Estimates, from a fitted model

For each compound: ML-estimated refractive index; ML-estimated modulus of compression [GPa]; ML-estimated ΔH_f [eV per atom]; ML-estimated shear modulus [GPa]
SiB2O5: 1.59 85 -2.9 68
NaYbTiH2O5: 1.83 89 -2.6 48.8
AgCdSI: 2.34 30.7 -0.49 9.8
NaPbF3: 1.64 41.8 -2.6 19.9
BaGd2S4: 2.47 63 -2.4 32.3
RbFeBr3: 1.82 17.4 -1.3 7.7
NdO3: 1.94 112 -2.4 44.8
TlIn0.8Al0.2Se2: 2.97 26.0 -0.62 14.4